Machine-learning estimates, not calculations

Formula & Space group & Case & Theory & Result \\
\hline
Y2O3 & Ia-3 & I migration by the interstitial mechanism, bixbyite, charge +3 & ML-predicted HSE06 & hopping barrier for long-range diffusion 1.86 eV \\
diamond & - & Mo in interstitial configuration, q = +1 & estimated HSE06 & diffusion barrier 2.77 eV \\
ZnO & P63mc & Si migration by the interstitial mechanism, wurtzite, charge +2 & surrogate r2SCAN & migration barrier 0.99 eV \\
TiN & Fm-3m & Zn hopping via vacancies, rock-salt, on N's site, paired with a vacancy of N & ML-predicted r2SCAN & migration barrier 3.53 eV \\